Estimates for ideal, clean interfaces

Ti(0001) (P6_3/mmc) on NaBr(110) (Fm-3m) by ML-predicted r2SCAN+rVV10 (remark: this method failed a lab check: work of separation) -> work of separation (WoS) 0.79 J/m2